# Surrogate-model predictions for possibly hypothetical materials

crystal & method & remark & barrier height Φ_Bn [eV] \\
\hline
LaSn3/AlN (0001) contact & ML-r2SCAN with HSE06 band edges & this method failed a lab check & 2.33 \\